Rough figures, taken from calculations and perturbed at random

crystal & system & theory & remark & association energy (Nb_Hf^+1 + N_i^-1 → (Nb_Hf–N_i)^0, energy released on pairing) [eV] \\
\hline
monoclinic HfO2 & Nb-on-Hf substitution neighboring a N interstitial & approximate HSE06 & Nb_Hf–N_i can rearrange into a lower defect; N_i can rearrange into a lower defect & 1.04 \\